Formula & Symmetry & Functional & Volume [Å³ per atom] \\
\hline
BaMg18Al2In6Ge2 & P2 & ML-r²SCAN & 23 \\
Pd₃CuCa₆ & P2₁/m & ML-r²SCAN & 26 \\
ZrAl3Si4Bi4Sb3 & Pm & ML-r²SCAN+rVV10 & 28 \\
PbMn(SO₄)₂ & P321 & ML-r²SCAN+U & 13 \\
NpBr2F3 & Imm2 & ML-r²SCAN+rVV10 & 24 \\
YbF₃ & Immm & ML-r²SCAN & 13 \\
MgLa₄Rh₂Ge & P4/mmm & ML-r²SCAN & 26 \\
Y₃Al₄Si₆Ni₄Pd₅Au₆ & P4/mmm & ML-r²SCAN & 16 \\